Estimates, from a fitted model

# ML-estimated band gap energy [eV]; ML-estimated thermal conductivity [W/m·K]
Ag2NdP2S7 = 2.43 0.57
AgGa$_{5}$Se$_{8}$ = 1.93 1.64
Mo$_{6}$Zr$_{4}$Sm$_{2}$O$_{29}$ = 3.21 1.95
SrHf$_{0.41}$Ti$_{0.59}$O$_{3}$ (Pm$\bar{3}$m, no. 221) = 3.37 6.3
Mn$_{2}$SO = 2.76 3.99
GaAl$_{5}$As$_{3}$P$_{3}$ = 2.18 14.9
Pr3W(BrO2)3 = 3.27 1.28
KSbS$_{2}$Cl$_{8}$ = 2.73 0.68